Task: estimate the ML-PBEsol result for Cu1 Pt2 Te2 [#72].
Answer: incompressibility 125 GPa